# Surrogate-model predictions for known or invented materials (not first-principles results)

compound; symmetry; system; theory; remark; result
amorphous Zr49Al41Sr10 oxide; -; -; ML-r2SCAN with HSE06's shift; "a learned potential made the glass; this method failed a lab check"; estimated Tauc bandgap Eg 5.39 eV
Sr3Zn; Pm-3m; -; ML-r2SCAN meta-GGA; -; B0 16.6 GPa
fcc Co; -; dilute Si solute; ML-r2SCAN meta-GGA; -; heat of solution with respect to the pure elemental solute -1.11 eV
Mg4P6N12Te; P63mc; (10-13) surface; ML-r2SCAN meta-GGA; -; IP 4.99 eV